Estimates for ideal, clean interfaces

At the ML-estimated r²SCAN+rVV10 level, the Mo₂B (001)/KNbO₃ (010) interface (remark: this method failed a lab check: work of separation) shows a work of separation of 1.79 J/m².
According to ML-estimated r²SCAN+rVV10, P63/mcm Hf5Si3(10-10) on C2/m Sr2Ru3O10(10-1) has a work of separation of 6.19 J/m².
At the ML-estimated r²SCAN+rVV10 level, Fd-3m ZrMo2(111) on P6422 TaSi2(10-11) shows a work of separation of 4.84 J/m².
According to ML-estimated r²SCAN+rVV10, the Pt₂Ge₃ (001)/InGaN₂ (010) [wurtzite (10-10)] interface (remark: this method failed a lab check: work of separation) has a work of separation of 2.78 J/m².